Values estimated by a neural network for real and hypothetical materials (not calculations):

[ML-r2SCAN+rVV10 with HSE06 band edges] ZnAl2O4(001) covered by Ni(111): n-type Schottky barrier = 2.71 eV